The following values are all machine-learning estimates of the named functional's results, rather than calculations or measurements. Some random noise has been added.

For the nearest-neighbour pair of C at a site normally held by Si and interstitial Zr in SiGe (F-43m), we find the ML-HSE06 neutral-state binding energy to be 0.80 eV.
ML-HSE06 puts the incremental interstitial binding energy for one N atom in an interstitial position held at a dopant-vacancy complex of composition Al4V in germanium (remark: all defects neutral) at about 6.2 eV.
ML-HSE06 puts the total binding energy (neutral cluster relative to all its separate neutral parts, positive if bound) for the dopant-decorated vacancy As3AlV in silicon at about 6.3 eV.
For the In-on-Si substitution next to Y occupying one Si site in Si (remark: all defects neutral), we find the ML-HSE06 binding energy to be about 0.8 eV.
ML-HSE06 predicts the pair binding strength (energy by which the neutral pair lies below its separate neutral constituents) for a defect pair in Si (Fd-3m) with Co at a site normally held by Si next to Cl on a host lattice site to be about 1.8 eV.
In ML-HSE06, the stepwise interstitial binding energy associated with the O_i defect held at a monovacancy with three P substituted in its first shell in Ge (Fd-3m) (remark: all defects neutral) is 1.4 eV.
ML-HSE06 predicts the binding energy for silicon containing a substitutional Nb atom and an interstitial Co atom as nearest neighbours (remark: all defects neutral) to be 1.5 eV.
As for a vacancy whose nearest neighbours include one As and two P in Ge, the total binding energy (neutral cluster relative to all its separate neutral parts, positive if bound) with ML-HSE06 comes out at 4.2 eV.
With the ML-HSE06 functional, the pair binding energy (energy of the isolated neutral defects minus that of the neutral pair) for substitutional Si on the Ge site immediately neighbouring vanadium substituting for Ge in Ge (Fd-3m) works out to about 0.3 eV.
Note on the defect in silicon made by adding the Ti interstitial to a single BiV defect: neutral-interstitial binding energy with ML-HSE06 is 2.3 eV.
Density functional theory with ML-HSE06 puts the pair dissociation energy (energy needed to split the neutral pair into isolated neutral defects) for the first-neighbour pair formed by substitutional Sb on the Ge site and Ni occupying one Ge site in SiGe, ordered as zinc blende (the real alloy is random) at 1.3 eV.
Using ML-HSE06, we find that the vacancy-dopant cluster binding energy (amount by which the neutral cluster lies below all its isolated neutral parts) for the In3AsV complex in silicon is about 6.8 eV.
For reference, the ML-HSE06 neutral-pair binding energy (positive when the pair is more stable than its separate neutral parts) for the B-on-Si substitution directly beside a single B atom replacing Ge in SiGe, ordered as zinc blende (the real alloy is random) is -0.58 eV.
As for substitutional Zr on the Ge site as a nearest neighbour of interstitial Au in SiGe, ordered as zinc blende (the real alloy is random), the pair binding strength (energy by which the neutral pair lies below its separate neutral constituents) with ML-HSE06 comes out at 2.92 eV.
The value we adopt for the ML-HSE06 pair binding strength (energy by which the neutral pair lies below its separate neutral constituents) of the Sc-on-Si substitution directly beside substitutional Re on the Ge site in SiGe (F-43m) is 1.3 eV.
ML-HSE06 total binding energy (fully separated minus clustered, neutral charge states throughout) for the Zn2B2V cluster in germanium: 1.9 eV.
The binding energy (energy released when two neutral defects form a neutral pair) for a single Ge vacancy directly beside an extra Hf atom between lattice sites in germanium, according to ML-HSE06, is about 2.6 eV.
